Surrogate-model predictions

Within surrogate r2SCAN+rVV10, hexagonal SrAg5 (0001) on a rhombohedral MoS2 (0001) substrate (remark: this method failed a lab check: work of separation) is found to have a work of separation of 0.91 J m⁻².

Pt(111) on CaWO4(112) (scheelite structure) was studied in surrogate r2SCAN+rVV10 (remark: this method failed a lab check: a work of adhesion's change between two substrates), where its work of separation equals 0.75 J m⁻².

Within surrogate r2SCAN+rVV10, cubic ErSb (100) on a rhombohedral CsGeI3 (11-20) substrate (remark: this method failed a lab check: work of separation) is found to have a work of separation of 0.38 J m⁻².

Fm-3m Cu(111) on R-3m AgScO2(0001) was studied in surrogate r2SCAN+rVV10 (remark: this method failed a lab check: work of separation), where its work of separation equals 1.93 J m⁻².

cubic CrN (100) on a cubic ZnFe2O4 (100) substrate was studied in surrogate r2SCAN+rVV10, where its work of separation equals 2.09 J m⁻².

Within surrogate r2SCAN+rVV10, hexagonal Co (10-10) on a cubic KZnF3 (110) substrate (remark: this method failed a lab check: work of separation) is found to have a work of separation of 0.89 J m⁻².

Within surrogate r2SCAN+rVV10, B2 HoMg (110) on a L12 VRh3 (111) substrate is found to have a work of separation of 3.66 J m⁻².

F-43m SiC(110) on Pnma YF3(010) was studied in surrogate r2SCAN+rVV10, where its work of separation equals 1.64 J m⁻².

Td-TaIrTe4 (001) on a WC-type ZrTe (11-20) substrate was studied in surrogate r2SCAN+rVV10, where its work of separation equals 0.9 J m⁻².

I4/mmm TiH2(101) on P-6m2 WN(0001) was studied in surrogate r2SCAN+rVV10, where its work of separation equals 4.19 J m⁻².

Cmc21 Ag2GeS3(110) on C2/m HgCdO2(100) was studied in surrogate r2SCAN+rVV10, where its work of separation equals 0.8 J m⁻².

Within surrogate r2SCAN+rVV10, cubic Fe4N (110) on a PbFCl-type NdSF (001) substrate (remark: this method failed a lab check: work of separation) is found to have a work of separation of 1.81 J m⁻².

cubic Fe4N (110) on a L12 VIr3 (110) substrate was studied in surrogate r2SCAN+rVV10, where its work of separation equals 6.35 J m⁻².

Im-3m V(110) on I4/mmm La2BiO2(103) was studied in surrogate r2SCAN+rVV10, where its work of separation equals 2.3 J m⁻².

cubic NiMnSb (100) on a tetragonal InGaAs2 (100) [zincblende (110)] substrate was studied in surrogate r2SCAN+rVV10 (remark: this method failed a lab check: work of separation), where its work of separation equals 1.87 J m⁻².

trigonal Hf2N2S (0001) on a tetragonal BaS3 (100) substrate was studied in surrogate r2SCAN+rVV10, where its work of separation equals 0.54 J m⁻².

Within surrogate r2SCAN+rVV10, P63/mmc NiSb(10-11) on C2/m BiS2(10-1) (remark: this method failed a lab check: work of separation) is found to have a work of separation of 1.56 J m⁻².

Within surrogate r2SCAN+rVV10, Fd-3m La2Zr2O7(110) on Fddd Sc2Se3(001) is found to have a work of separation of 0.73 J m⁻².

Within surrogate r2SCAN+rVV10, orthorhombic CaTi2O4 (001) on a cubic FeNi3 (100) substrate is found to have a work of separation of 2.64 J m⁻².

I-42m Cu2ZnSiTe4(110) on I-42d AgAlSe2(101) was studied in surrogate r2SCAN+rVV10, where its work of separation equals 0.54 J m⁻².

Within surrogate r2SCAN+rVV10, antiperovskite K3OI (100) on a tetragonal Sr2TiO4 (001) substrate is found to have a work of separation of 1.03 J m⁻².

cubic SrHg (100) on a tetragonal Hf5Te4 (100) substrate was studied in surrogate r2SCAN+rVV10, where its work of separation equals 0.98 J m⁻².

I4/mmm NbGa3(101) on Fm-3m Al(111) was studied in surrogate r2SCAN+rVV10, where its work of separation equals 2.5 J m⁻².

Within surrogate r2SCAN+rVV10, tetragonal NbAs (001) on a zinc-blende BeTe (110) substrate (remark: this method failed a lab check: work of separation) is found to have a work of separation of 1.79 J m⁻².

rhombohedral KErS2 (10-14) on a tetragonal Cs2HgO2 (110) substrate was studied in surrogate r2SCAN+rVV10, where its work of separation equals 0.53 J m⁻².

Within surrogate r2SCAN+rVV10, orthorhombic SrZnO2 (100) on a cubic BAs (111)B substrate is found to have a work of separation of 1.16 J m⁻².

Within surrogate r2SCAN+rVV10, Fm-3m Rh2P(111) on I4/mmm SrGa4(101) is found to have a work of separation of 2.33 J m⁻².

Within surrogate r2SCAN+rVV10, hexagonal VP (10-10) on a rock-salt ErAs (100) substrate is found to have a work of separation of 1.22 J m⁻².

pyrochlore Bi2Ru2O7 (100) on a cubic TmAu (110) substrate was studied in surrogate r2SCAN+rVV10, where its work of separation equals 3.57 J m⁻².

hexagonal YCu5 (10-10) on a monoclinic In2Ge2O7 (010) substrate was studied in surrogate r2SCAN+rVV10 (remark: this method failed a lab check: work of separation), where its work of separation equals 2.77 J m⁻².

orthorhombic FeB (110) on a tetragonal Sr2TiO4 (001) substrate was studied in surrogate r2SCAN+rVV10 (remark: this method failed a lab check: work of separation), where its work of separation equals 1.39 J m⁻².

Within surrogate r2SCAN+rVV10, cubic PdCu3 (111) on an α-V3S (110) substrate is found to have a work of separation of 3.1 J m⁻².